ML estimates for real and hypothetical materials (not calculations):

compound  space group  theory  valence-band hole effective mass [m_0]
Bi₂MnPtO₆  Pmm2  ML-r²SCAN+U  2.63